Al$_{0.63}$Mg$_{0.24}$Y$_{0.13}$O$_{x}$N$_{y}$ glass (N/(N+O) = 0.23); ML-r2SCAN+rVV10 (remark: a learned potential made the glass); ΔE$_{f}$: -2.77 eV/atom
AuLa$_{3}$GeS$_{7}$ [P6$_{3}$]; ML-r²SCAN; electronic part of the relative permittivity (ε$_{el}$): 6.94
GeSe [Pnma], point defect $\mathrm{Sb_{Ge}}$; ML-r2SCAN+rVV10 with HSE06 band edges (remark: further charges may be stable); trap level E$_{t}$ − E$_{v}$ (-/0): 1.15 eV
ZnIn2SnP4 [I-42m], P vacancy; ML-r2SCAN with HSE06 band edges (remark: further charges may be stable); trap level E$_{t}$ − E$_{v}$ (-/0): 1.00 eV
Bi$_{3}$In$_{2}$Mg$_{3}$O$_{8}$ [P1]; ML-r2SCAN+rVV10; predicted band gap: 0.00 eV
KH2PO3Se [Cm]; ML-r²SCAN; ion-clamped dielectric constant (r²SCAN): 2.78
Hg$_{2}$GaTl$_{2}$Cl$_{8}$ [R32], (10$\bar{1}$1) slab; ML-r²SCAN; valence band maximum below the vacuum level: 6.73 eV
Ag$_{2}$Ni$_{3}$Zn$_{10}$Ba$_{3}$ [R$\bar{3}$m], (10$\bar{1}$1) slab; ML-r²SCAN; E$_{surf}$: 0.80 J m-2
SiO$_{2}$/HfO$_{2}$ (amorphous, oxide dipole layer with Sc/Sr = 75/25); ML-r²SCAN (remark: a learned potential made the glass; this method failed a lab check; the HfO2 is largely crystalline); threshold voltage shift ΔV$_{th}$: -0.453 V
Hf$_{4}$CeCN$_{4}$ [P312]; ML-r²SCAN; electrical resistivity at 300 K: 25.3 μΩ cm
Ta$_{2}$HfRbAsS$_{2}$ [P$\bar{6}$]; ML-r²SCAN (remark: without LO-TO splitting); ω$_{max}$(Γ): 356 cm-1
Al$_{2}$O$_{3}$-La$_{2}$O$_{3}$-Ta$_{2}$O$_{5}$ glass (22 mol% La$_{2}$O$_{3}$ and 5 mol% Ta$_{2}$O$_{5}$, balance Al$_{2}$O$_{3}$); ML-r2SCAN with HSE06's shift (remark: a learned potential made the glass; this method failed a lab check); predicted optical band gap (Tauc): 5.82 eV